Estimates, from a fitted model

# ML-estimated Debye temperature θ_D [kelvin]; ML-estimated bulk modulus K [GPa]; ML-estimated thermal expansion coefficient [10⁻⁶ K⁻¹]
RhCrTe₃ = 203 57 12
Ti₂DyO₄ = 505 160 10
NbLi₄H₆ = 570 40 26
MoDyAsO = 299 110 12
Ag₂Se₀.₉₅Te₀.₀₅ = 154 63 20
MgTaSi = 385 120 10
PtSn₂.₅Sb₀.₅ = 218 100 13
Lu0.84Tb0.16MnSi = 342 110 12
Sc₅Ge₄ = 385 90 12
Al₂Ir₂Zr = 298 190 7.7
Lu₀.₉Fe₆In₀.₀₃Sn₅.₉₇ = 338 110 14
HoSi₃Os = 354 150 9
Pr₂Te₈Mo₄ = 219 67 12
Cs₀.₉₂Rb₀.₀₈Cl = 167 18 47
Ga₃Tm₂P₂ = 309 80 12
Re₀.₉₃Ru₀.₀₇ = 414 370 6.0